A fitted model's guesses for real and hypothetical materials (not calculations):

## Pmmn Ag3Sn(100) on I-42d CuAlSe2(101)
ML-r2SCAN+rVV10 results
shortest distance across the interface: 2.56 angstrom

## orthorhombic NiTeO4 in Imma
ML-r2SCAN+U results
ρ_calc: 5.39 g/cm³

## tetragonal AuPd in P4/nmm, V_Pd^{×} defect, Pd-rich
ML-DFT (r2SCAN) results
ΔM_net: 0.01 Bohr magnetons

## rhombohedral SnP2S6 in R3
ML-hybrid DFT (HSE06) results
predicted min. direct gap (incl. SOC): 2.32 eV

## trigonal Ta2TeAs2Se6 in P3m1, at 300 K
ML-r2SCAN+rVV10 results
median group velocity of heat-carrying phonons: 1.83 km s⁻¹

## rhombohedral In3MnO6 in R-3
ML-r2SCAN+U+rVV10 results
predicted minimum direct energy gap: 0.57 eV

## monoclinic RuPd3Y4 in Pm
ML-DFT (r2SCAN) results
ε″ (interband, 0.5 eV): 56

## monoclinic PrHF10B2 in P21/m
ML-DFT (r2SCAN) results
energy separation between the two lowest conduction bands: 0.07 eV